Machine-learning estimates for possibly hypothetical materials.

Na8Al6Si6O25 (R3)
functional: ML-DFT-r2SCAN
effective mass of holes: 14.8 m_0